Rb2ZrGe2O7 exhibits an ML-estimated volume per atom of 15.7 Å³.

Pr2CuTe2Se2O14 exhibits an ML-estimated volume per atom of 13.3 Å³.

O7H4SnBr2S3 exhibits an ML-estimated volume per atom of 15.0 Å³.

NaZn3F7 exhibits an ML-estimated volume per atom of 12.4 Å³.

TbAl12MnB8 exhibits an ML-estimated volume per atom of 11.6 Å³.

GdNiTb0.4Dy4.6O10 exhibits an ML-estimated volume per atom of 13.4 Å³.

La12Na11Fe3O28 exhibits an ML-estimated volume per atom of 13.8 Å³.

Ba2Cr2FeHO9 exhibits an ML-estimated volume per atom of 13.4 Å³.